Within ML-r²SCAN+rVV10 with HSE06 band edges, monolayer h-BN on Ag(110) (remark: this method failed a lab check) is found to have a φBn of 2.31 eV.
single-layer MoSi2N4/graphite was studied in ML-r²SCAN+rVV10 with HSE06 band edges (remark: this method failed a lab check), where its φBn equals 0.98 eV.
single-layer tin selenide/Td-MoTe2 was studied in ML-r²SCAN+rVV10 with HSE06 band edges (remark: this method failed a lab check), where its φBn equals 1.36 eV.
Within ML-r²SCAN+rVV10 with HSE06 band edges, monolayer MoSi2N4 on Ni(100) (remark: this method failed a lab check) is found to have a φBn of 0.01 eV.
Within ML-r²SCAN+rVV10 with HSE06 band edges, single-layer molybdenum diselenide/rhodium ditelluride (remark: this method failed a lab check) is found to have a φBn of 0.99 eV.
single-layer germanium monosulfide/rhodium(100) was studied in ML-r²SCAN+rVV10 with HSE06 band edges (remark: this method failed a lab check), where its φBn equals 0.76 eV.
single-layer antimony telluride/PdBi2 was studied in ML-r²SCAN+rVV10 with HSE06 band edges (remark: this method failed a lab check), where its φBn equals -0.26 eV.
single-layer hafnium disulfide/bismuth(0001) was studied in ML-r²SCAN+rVV10 with HSE06 band edges (remark: this method failed a lab check), where its φBn equals 0.23 eV.
Within ML-r²SCAN+rVV10 with HSE06 band edges, single-layer indium monoselenide/nickel disilicide (110) (remark: this method failed a lab check) is found to have a φBn of 0.52 eV.
single-layer bismuth selenide/bismuth(01-12) was studied in ML-r²SCAN+rVV10 with HSE06 band edges (remark: this method failed a lab check), where its φBn equals -0.75 eV.
Within ML-r²SCAN+rVV10 with HSE06 band edges, single-layer h-BN/nickel disilicide (111) (remark: this method failed a lab check) is found to have a φBn of 3.20 eV.
single-layer bismuth telluride/nickel monoaluminide (110) was studied in ML-r²SCAN+rVV10 with HSE06 band edges (remark: this method failed a lab check), where its φBn equals -0.73 eV.
Within ML-r²SCAN+rVV10 with HSE06 band edges, monolayer MoSSe (S side down) on TaN(110) (remark: this method failed a lab check) is found to have a φBn of 0.52 eV.
Within ML-r²SCAN+rVV10 with HSE06 band edges, single-layer bismuth oxybromide/lead(100) (remark: this method failed a lab check) is found to have a φBn of -0.40 eV.
Within ML-r²SCAN+rVV10 with HSE06 band edges, single-layer palladium diselenide/tantalum(100) (remark: this method failed a lab check) is found to have a φBn of 1.30 eV.
single-layer tin disulfide/rhodium(111) was studied in ML-r²SCAN+rVV10 with HSE06 band edges (remark: this method failed a lab check), where its φBn equals 0.43 eV.
Within ML-r²SCAN+rVV10 with HSE06 band edges, single-layer MoSSe (S side down)/Td-MoTe2 (remark: this method failed a lab check) is found to have a φBn of 0.42 eV.
single-layer platinum ditelluride/zirconium silicon selenide was studied in ML-r²SCAN+rVV10 with HSE06 band edges (remark: this method failed a lab check), where its φBn equals 0.92 eV.
single-layer gallium telluride/nickel ditelluride was studied in ML-r²SCAN+rVV10 with HSE06 band edges (remark: this method failed a lab check), where its φBn equals 0.92 eV.
single-layer gallium telluride/titanium carbide (100) was studied in ML-r²SCAN+rVV10 with HSE06 band edges (remark: this method failed a lab check), where its φBn equals 0.91 eV.
Within ML-r²SCAN+rVV10 with HSE06 band edges, single-layer zirconium diselenide/niobium(110) (remark: this method failed a lab check) is found to have a φBn of 0.35 eV.
single-layer MoSi2N4/tantalum carbide (100) was studied in ML-r²SCAN+rVV10 with HSE06 band edges (remark: this method failed a lab check), where its φBn equals 0.01 eV.
Within ML-r²SCAN+rVV10 with HSE06 band edges, single-layer tin monoxide/rhodium(111) (remark: this method failed a lab check) is found to have a φBn of 1.81 eV.
Within ML-r²SCAN+rVV10 with HSE06 band edges, single-layer hafnium diselenide/indium(101) (remark: this method failed a lab check) is found to have a φBn of 0.18 eV.
single-layer bismuth oxyiodide/tantalum nitride (100) was studied in ML-r²SCAN+rVV10 with HSE06 band edges (remark: this method failed a lab check), where its φBn equals -0.80 eV.
Within ML-r²SCAN+rVV10 with HSE06 band edges, monolayer WSSe (Se side down) on Y(10-10) (remark: this method failed a lab check) is found to have a φBn of 0.72 eV.
single-layer WSi2N4/nickel(100) was studied in ML-r²SCAN+rVV10 with HSE06 band edges (remark: this method failed a lab check), where its φBn equals 0.42 eV.
Within ML-r²SCAN+rVV10 with HSE06 band edges, single-layer gallium(II) sulfide/Cu3Au(111) (remark: this method failed a lab check) is found to have a φBn of 0.63 eV.
Within ML-r²SCAN+rVV10 with HSE06 band edges, single-layer bismuth oxychloride/PdBi2 (remark: this method failed a lab check) is found to have a φBn of -0.34 eV.
monolayer antimonene on Zn(10-10) was studied in ML-r²SCAN+rVV10 with HSE06 band edges (remark: this method failed a lab check), where its φBn equals 0.79 eV.
monolayer SnSe2 on Ir(111) was studied in ML-r²SCAN+rVV10 with HSE06 band edges (remark: this method failed a lab check), where its φBn equals 0.11 eV.
single-layer gallium selenide/zirconium(0001) was studied in ML-r²SCAN+rVV10 with HSE06 band edges (remark: this method failed a lab check), where its φBn equals 1.60 eV.